Machine-learning estimates for materials that may not exist.

[ML-r2SCAN with HSE06 band edges] CaSi on β-Ga2O3(100) (remark: this method failed a lab check): n-SBH = -0.06 eV
[ML-r2SCAN with HSE06 band edges] PdBi2 on AlN(000-1) (remark: this method failed a lab check): n-SBH = 3.45 eV
[ML-r2SCAN with HSE06 band edges] ScNi2Ga/GaAs(001) interface (remark: this method failed a lab check): n-SBH = 0.32 eV
[ML-r2SCAN with HSE06 band edges] CaAl2/InGaAs2(001) interface (remark: this method failed a lab check): n-SBH = -0.40 eV
[ML-r2SCAN with HSE06 band edges] ZrAl3/CdTe(001) interface (remark: this method failed a lab check): n-SBH = 0.32 eV
[ML-r2SCAN with HSE06 band edges] YIr/InGaP2(110) interface (remark: this method failed a lab check): n-SBH = 0.69 eV
[ML-r2SCAN with HSE06 band edges] HfNi2Ga/ZnSe(001) interface (remark: this method failed a lab check): n-SBH = 0.96 eV
[ML-r2SCAN with HSE06 band edges] AuGa2/Ge(110) interface (remark: this method failed a lab check): n-SBH = 0.69 eV
[ML-r2SCAN with HSE06 band edges] ZrCr2 on CdS(0001) (remark: this method failed a lab check): n-SBH = -0.28 eV
[ML-r2SCAN with HSE06 band edges] ZrRu2/AlN(10-10) interface (remark: this method failed a lab check): n-SBH = 2.69 eV
[ML-r2SCAN with HSE06 band edges] Rh2P/Ga2AsSb(001) interface (remark: this method failed a lab check): n-SBH = 0.15 eV
[ML-r2SCAN with HSE06 band edges] ZrRu/O-terminated diamond(001) interface (remark: this method failed a lab check): n-SBH = 3.83 eV
[ML-r2SCAN with HSE06 band edges] ZrNi2Ga/SiGe(001) interface (remark: this method failed a lab check): n-SBH = 0.51 eV
[ML-r2SCAN with HSE06 band edges] HfRu/InAlAs2(001) interface (remark: this method failed a lab check): n-SBH = 0.54 eV
[ML-r2SCAN with HSE06 band edges] MoP/Cd2SeTe(110) interface (remark: this method failed a lab check): n-SBH = -0.05 eV
[ML-r2SCAN with HSE06 band edges] PtGa2/H-terminated diamond(110) interface (remark: this method failed a lab check): n-SBH = 4.91 eV